# Estimates from a network trained on simulations for real and hypothetical materials

ML-DFT-r2SCAN run on Ag₂AsO₁₆SbTa₄ [C222] (remark: without LO-TO splitting) finished: highest phonon wavenumber at q = 0 (without LO–TO splitting) = 916 cm⁻¹